# Surrogate-model predictions for materials that may not exist

| crystal | symmetry | system | theory | result |
|---|---|---|---|---|
| orthorhombic Te2SeO7 | Pmn21 | (010) face | ML-RPBE | DFT (RPBE) adsorption energy for H* 0.63 eV |
| monoclinic Mn5Al11Si3C24 | C2/c | - | ML-r²SCAN | predicted E_gap 0.15 eV |